Approximate values from a learned model for known or invented materials (not simulated directly)

BeIrTa₂O₈ (110) (P4̄2₁m); ML-DFT (r2SCAN); specific surface energy 1.21 J/m²
Fe₄Si₅ (100) (P2₁/m); ML-r2SCAN+rVV10; specific surface energy 2.28 J/m²